Machine-learning estimates, not calculations

When Mo on Al's site next to interstitial Co in wurtzite AlN (space group P63mc) is calculated with ML-predicted hybrid DFT (HSE06), the Eb for Mo_Al•• + Co_i• → (Mo_Al–Co_i)••• (positive means attraction) is -0.93 eV. We ran surrogate hybrid DFT (HSE06) on the indium-tungsten pair (In_Si–W_Si) in 3C-silicon carbide (space group #216) and found that its Eb for EF at midgap (positive means attraction) is 1.04 eV. We ran surrogate hybrid DFT (HSE06) on the titanium-zinc pair (Ti_Al–Zn_Al) in rhombohedral lanthanum aluminate (space group #167) (remark: shallow levels aren't counted) and found that its trap level Et − Ev (0/−1) is 4.22 eV. When the iron-phosphorus pair (Fe_Hf–P_Hf) in baddeleyite-type hafnium oxide is calculated with ML-predicted hybrid DFT (HSE06), the Eb for neutral defects (positive means attraction) is 3.58 eV. When the carbon-sodium pair (C_O–Na_i) in bixbyite indium oxide (space group #206) is calculated with ML-hybrid DFT (HSE06), the Eb for C_O•• + Na_i• + 3 e⁻ → (C_O–Na_i)× (positive means attraction) is 0.06 eV. We ran ML-estimated DFT (r2SCAN) on C_i migration in germanium dioxide (GeO2) (space group #136) (rutile, charge state 0) and found that its migration barrier is 1.79 eV. When Ti on Zr's site next to Zn on Zr's site in monoclinic ZrO2 (space group P21/c) is calculated with surrogate hybrid DFT (HSE06) (remark: shallow levels aren't counted), the trap level Et − Ev (+3/+2) is 0.15 eV. We ran estimated hybrid DFT (HSE06) on interstitial vanadium diffusion in zirconium silicate (ZrSiO4) (space group #141) (zircon-type, charge state +1) and found that its migration barrier is 0.74 eV.